These calculated values have been blurred a little, so none is exact.

With the approximate DFT-HSE06 functional, the metastable (-4/-5) defect level below the bottom of the conduction band for the Ti–Sc complex (TiHf–ScHf) in polar orthorhombic hafnium oxide (No. 29) works out to about 0.2 eV.
Q: What is the approximate DFT-r2SCAN (0/-2) defect level above the top of the valence band for interstitial O in HfZrO4 (Pc, an ordered alloy)? A: 1.6 eV.
The approximate DFT-r2SCAN functional places the segregation energy per point defect for a Σ17(530) grain boundary in Cu (structure 2) with O at interstitial site 1 at about -0.93 eV.
Our approximate DFT-HSE06 estimate of the complex binding energy for Pt_Si^{+1} + Sn_Si^{0} ⇌ (Pt_Si–Sn_Si)^{+1} (> 0 is attractive) for Pt on Si's site next to Sn on Si's site in diamond cubic Si (Fd-3m) is about 0.01 eV.
The complex binding energy for neutral pair from neutral constituents (> 0 is attractive) that approximate DFT-HSE06 assigns to Na on Sn's site next to a vacancy of Sn in alpha-SnO (P4/nmm) is -0.4 eV.
In the case of the Zn0.9375Mg0.0625S0.0625Se0.9375–ZnS0.3125Se0.1875Te0.5 heterointerface grown on GaAs(001), the VBO (Zn0.9375Mg0.0625S0.0625Se0.9375 − ZnS0.3125Se0.1875Te0.5) from approximate HSE06 + spin-orbit coupling is -0.65 eV.
Q: What is the approximate PBE0 complex binding energy for N_O^{-1} + v_O^{0} ⇌ (N_O–v_O)^{-1} (> 0 is attractive) for N on O's site next to a vacancy of O in HfSiO4 (I41/amd)? A: about 0.5 eV.
According to approximate DFT-r2SCAN, the complex binding energy for Al_Si^{-1} + F_i^{+1} ⇌ (Al_Si–F_i)^{0} (> 0 is attractive) for Al on Si's site next to interstitial F in 4H-SiC (P63mc) equals about 1.1 eV.
Result for migration of the Mn_Rh–v_Rh pair in rhodium, approximate DFT-r2SCAN level, energy required to form a vacancy: 1.8 eV.
Property: ideal work of separation; system: TiAl(101) on Ga2O3(100) (β-gallia structure) (remark: this method failed its lab check); approximate r2SCAN+rVV10 value: about 1.63 J m⁻².
For the (0/-2) defect level below the bottom of the conduction band of a zinc divacancy (VZn–VZn) in zinc telluride (remark: the host may rearrange around v_Zn–v_Zn(0); v_Zn–v_Zn can rearrange into a lower defect), approximate DFT-HSE06 yields 1.61 eV.
Going by approximate DFT-r2SCAN, the complex binding energy for Mg_Hf^{-2} + v_O^{0} ⇌ (Mg_Hf–v_O)^{-2} (> 0 is attractive) for Mg on Hf's site next to a vacancy of O in HfO2 (Pca21) should be -0.08 eV.
Approximate r2SCAN+rVV10 with HSE06 band edges puts the CBO (MgBr2 − SnSe2) for a MgBr2/SnSe2 heterobilayer at about 2.7 eV.
Question: For interstitial Cu in alpha-Al2O3 (R-3c), what is the (+2/+1) defect level below the bottom of the conduction band in approximate DFT-HSE06? Answer: 5.25 eV.
Approximate HSE06 + spin-orbit coupling CBO (Hg0.5625Mg0.4375S − MgS0.875Te0.125) for MgS0.875Te0.125/Hg0.5625Mg0.4375S on GaAs(001): about -1.78 eV.
